Estimates for ideal, clean interfaces

| Crystal | Theory | Remark | Work of separation W_sep [J/m^2] |
|---|---|---|---|
| F-43m ZnTe(111)A on P-3m1 CaCd2As2(0001) | ML-r2SCAN+rVV10 | - | 0.28 |
| film of body-centered cubic Ta(110) on rhombohedral Y6WO12(01-12) | ML-r2SCAN+rVV10 | this method failed a lab check: work of separation | 1.97 |
| film of antifluorite Rh2P(110) on cubic MgAg(100) | ML-r2SCAN+rVV10 | - | 2.64 |
| Re(0001)/α-MoB-type WB(112) | ML-r2SCAN+rVV10 | this method has passed no lab check, and failed one on pairs that react | 4.99 |